Estimates, from a fitted model

For each compound: ML-estimated static dielectric constant; ML-estimated highest optical phonon frequency [cm⁻¹]; ML-estimated melting temperature T_m [K]; ML-estimated volume per atom [Å³/atom]
In3Co2Te2BrO13 = 12, 780, 1400, 13.01
Be0.5Mg0.5O = 9, 830, 2400, 8.27
YGdO3 = 20, 620, 2500, 14.51
Hg6Tl13As3S17 = 28, 370, 690, 26.1
Al0.74In0.26N = 10, 770, 2300, 11.56
ZrCl4O12 = 8, 1100, 480, 14.85
HfMgLa2O6 = 25, 710, 2500, 13.06
Ge2CO4 = 6.1, 1300, 950, 14.65
Na0.7Ag1.3MoO4 = 9, 880, 980, 14.00
CoLiAs2O7 = 9, 970, 1200, 11.55
K2YGaSi4O12 = 7.0, 1100, 1600, 14.44
Tl3YSr4O10 = 19, 610, 1700, 15.52
NbHoBa2O6 = 39, 800, 2700, 14.98
HgLi4C4O2N6 = 6.7, 2200, 650, 13.13
InTa3O9 = 36, 910, 2000, 11.85
Fe2Ba5I2O15 = 17, 710, 1700, 13.86
ordered Ba1.5Ca0.5CuSi2O7 (Cm) = 9, 1100, 1800, 14.48
Ba2HoNbCe0.0175La0.0005O6.036 (Fm-3m) = 41, 810, 2700, 15.02
CuCsF3 = 6.6, 520, 960, 16.98
Y3K3B4S12 = 9, 860, 1100, 22.9
MoRh2S6 = 15, 460, 1400, 16.37
DyTiTa0.97Nb0.03O6 = 29, 870, 2100, 12.09
BaSm2O4 = 22, 560, 2300, 16.57
TaHO2 = 10, 2000, 1400, 9.38
KS0.2O0.8CN = 5.9, 2200, 620, 17.51
Sr2Yb0.97Ca0.03SbCe0.016O6.032 = 18, 750, 2300, 13.72
Cr1.99Rh0.01O3 (R-3c) = 12, 670, 2500, 9.60
GdH2IrO4 = 12, 1800, 1400, 10.39
Cd3TeP2Pb3O14 = 19, 1100, 1300, 14.47
WNiCO6 = 12, 1500, 1300, 10.82
YTeTaO6 = 21, 880, 1700, 13.61
Ba2NbIn0.9Al0.1La0.036O6.05 = 30, 800, 2200, 14.13